Learned estimates of DFT results for materials that may not exist (not first-principles results).

Task: estimate the ML-HSE06 result for amorphous Y$_2$O$_3$–Ta$_2$O$_5$–SiO$_2$–Al$_2$O$_3$ (29.6 mol% Y$_2$O$_3$, 24.8 mol% Ta$_2$O$_5$, 40 mol% SiO$_2$, 5.6 mol% Al$_2$O$_3$) (remark: a learned potential made the glass).
Answer: estimated bandgap with tail states 5.1 eV

Task: estimate the ML-r2SCAN+D3 result for amorphous Dy$_{22}$Ge$_{33}$Si$_{45}$ (at.%) (remark: a learned potential made the glass).
Answer: estimated E$_{gap}$ (excl. tail states) 2.0 eV